The following values are all machine-learning estimates of the named functional's results, rather than calculations or measurements. Some random noise has been added.

The work of separation (relaxed, with the impurity staying on whichever surface gives the lower energy) that ML-estimated r2SCAN assigns to an overlayer of NiAl(110) on CoSi$_2$(111) with O at 5.1 atoms per nm² at the buried interface (remark: not checked against measurements) is 1.59 J m⁻².
The table lists the ML-estimated r2SCAN+rVV10 relaxed separation work for the NiAl(110)/LaAlO$_3$(10$\bar{1}$0) stack with 1.4e15 Al atoms per square centimetre between the layers (remark: this method failed a lab check: a work of adhesion's change between two substrates) as 1.2 J m⁻².
[ML-estimated r2SCAN+rVV10] The relaxed work of separation (impurity left on the energetically preferred surface) for the Sn(100)/CaF$_2$(111) junction incorporating B at an areal density of 6.1 nm^-2 (remark: this method failed a lab check: a work of adhesion's change between two substrates) is 0.19 J m⁻².
The ML-estimated r2SCAN data give the work of separation for the Fe(110)/BaO-terminated BaTiO$_3$(001) junction incorporating 8.4 atoms/nm² of Cl (remark: not checked against measurements) as 0.13 J m⁻².
When the Ag(111)-on-RuO$_2$(110) interface carrying 0.93 ML of O (remark: this method has passed no lab check, and failed one on pairs that react) is treated with ML-estimated r2SCAN+rVV10, the interfacial work of separation (both surfaces relaxed, impurity retained by the one that binds it more strongly) is about 1.7 J m⁻².
The separation energy per unit area (after relaxation, impurity kept on the side that minimizes the energy) that ML-estimated r2SCAN assigns to a film of Au(001) on NaF(001) with 0.85 ML of Cl at the interface (remark: not checked against measurements) is about 0.1 J m⁻².
ML-estimated r2SCAN work of separation (relaxed, with the impurity staying on whichever surface gives the lower energy) for Zn(0001)/SrMoO$_4$(001) with a sheet density of 5.7e14 H atoms per cm² between film and substrate (remark: not checked against measurements): about 0.3 J m⁻².
Note on WSi$_2$(001) coated with CuZn(110), with O at 11.4 atoms per nm² at the boundary (remark: not checked against measurements): impurity-modified work of separation with ML-estimated r2SCAN is about 0.8 J m⁻².
Note on Cr(110) bonded to tetragonal zirconia-type HfO$_2$(101) with O at 3.6 atoms per nm² in between (remark: this method failed a lab check: a work of adhesion's change between two substrates): work of separation after relaxation with ML-estimated r2SCAN+rVV10 is about 1.7 J m⁻².
What does ML-estimated r2SCAN+rVV10 give for the interfacial work of separation of the Na(110)/LaAlO$_3$(10$\bar{1}$0) stack with 3.6e14 atoms/cm² of Mn between the layers (remark: this method failed a lab check: a work of adhesion's change between two substrates)? about 0.6 J m⁻².
With the ML-estimated r2SCAN functional, the relaxed work of separation (impurity left on the energetically preferred surface) for Ni(111) in contact with WO$_3$(010) across an interface containing 0.38 ML of N (remark: not checked against measurements) works out to about 0.2 J m⁻².
Entry for a layer of Al(111) on a substrate of TaB(101) with 4.2 N atoms per square nanometre sandwiched between them (remark: this method has passed no lab check, and failed one on pairs that react): ML-estimated r2SCAN+rVV10 work of separation after relaxation = 2.85 J m⁻².
Next is LiNbO$_3$(11$\bar{2}$0) coated with In(101), with 11.0 B atoms per square nanometre at the boundary (remark: not checked against measurements), where ML-estimated r2SCAN puts the interfacial work of separation (both surfaces relaxed, impurity retained by the one that binds it more strongly) at about 1.0 J m⁻².
When an overlayer of Nb(110) on Pb-terminated PbTiO$_3$(100) with O at an areal density of 4.6 nm^-2 at the buried interface (remark: this method failed a lab check: a work of adhesion's change between two substrates) is treated with ML-estimated r2SCAN+rVV10, the relaxed separation work is about 0.75 J m⁻².
The relaxed adhesion energy (work per area to split the interface, minimized over which surface keeps the impurity) that ML-estimated r2SCAN+rVV10 assigns to the Rh(001)/ScPO$_4$(100) interface after the addition of 10.5 atoms/nm² of Cl (remark: this method failed a lab check: a work of adhesion's change between two substrates) is 0.54 J m⁻².
The ML-estimated r2SCAN result for the separation energy per unit area (after relaxation, impurity kept on the side that minimizes the energy) of Pd(111) bonded to WC-terminated W$_2$C(110) with S at 6.7 atoms per nm² in between (remark: not checked against measurements) is 1.6 J m⁻².
For an interface holding 1.1e15 atoms/cm² of S between TiN(001) and Al-terminated Ti$_2$AlC(0001) (remark: not checked against measurements), we find the ML-estimated r2SCAN relaxed work of adhesion to be 0.66 J m⁻².
In the case of a film of Fe(110) on TiN(001) with 5.6 Cl atoms per square nanometre at the interface (remark: this method has passed no lab check, and failed one on pairs that react), the impurity-modified work of separation from ML-estimated r2SCAN+rVV10 is 0.89 J m⁻².
